Estimates from a network trained on simulations for known or invented materials

YNb3Ru4 in Pmmm; ML-r²SCAN; estimated bandgap 0.00 eV
Y3Pt3Zn in Cmcm; ML-r²SCAN; estimated bandgap 0.00 eV
Ac2Fe5Au in P4/mmm; ML-r²SCAN; formation energy from the elements 0.05 eV atom⁻¹
amorphous 80.2Al2O3–19.8SiO2 (mol%); ML-HSE (remark: a learned potential made the glass); estimated E_gap (incl. tail states) 5.31 eV
Cs5Ag3BiF24 in P-1, (011) slab; ML-r2SCAN+rVV10; ionization potential (IP) 8.06 eV
Np4Tl3Ag9F24 in P21/c; ML-HSE; estimated bandgap 1.68 eV
Hf5Sn3 on ZnTe(001); ML-r²SCAN; interfacial energy σ 0.43 J/m2
a-Ge40Si23Se37; ML-r2SCAN+D3 (remark: a learned potential made the glass); formation energy -0.09 eV atom⁻¹
NaGaSeS in Cc; ML-r²SCAN; effective mass (holes) 0.82 m0
CaNb2O4(100) on a CaF2(110) substrate; ML-r2SCAN+rVV10 with HSE06 band edges; VBO (CaNb2O4 − CaF2) 6.32 eV
Al11Zn2Ga3Au3 in I41/amd, (001) slab; ML-r²SCAN; vacuum work function 4.44 eV
Sc2W3O12 in Pbcn, Cr on Sc's site, in the growth that favours it most; ML-r2SCAN with HSE06 band edges (remark: further charges may be stable); defect formation energy with EF halfway between the VBM and CBM 0.43 eV
Ir(110) on a Mg2Si(110) substrate, coincidence cell 2; ML-r2SCAN+rVV10 with HSE06 band edges (remark: this method failed a lab check); barrier height ΦBn 0.21 eV
ordered LiSn0.5Ge0.5S2 in P3m1; ML-r2SCAN+rVV10; formation energy from the elements -0.84 eV atom⁻¹
amorphous Al56La44 oxide; ML-r²SCAN (remark: a learned potential made the glass); formation energy -3.38 eV atom⁻¹
solid solution of strontium in rhodium at a temperature of 800 K; ML-r²SCAN; Gibbs energy of GB segregation -1.81 eV
MgTiTaN3 in P63mc; ML-r²SCAN; estimated bandgap 0.00 eV
Ra4Mn3F14 in P-62m; ML-r²SCAN (remark: without LO-TO splitting); maximum zone-center phonon frequency (no LO-TO splitting) 442 cm^-1
Nb2SnB in P63; ML-r²SCAN; orientation-averaged linear expansion coefficient α(300 K) 7.2 10⁻⁶/K
NaAg16Cu7P8S32 in I-4; ML-G0W0 with spin-orbit coupling; estimated bandgap 2.11 eV
AgTaF6(001) on a SrO(100) substrate; ML-r2SCAN+rVV10 (remark: this method failed a lab check); work of interfacial separation 0.95 J/m2
Al2O3 with a crystalline TiW metal gate; ML-r²SCAN (remark: a learned potential made the glass); work of separation W_sep without relaxation 3.61 J/m2
Li6H5F in C2/m; ML-HSE; estimated bandgap 5.07 eV
Tl2TiNb2WO11 in C2/c, (111) slab; ML-r²SCAN; ionization potential (IP) 6.68 eV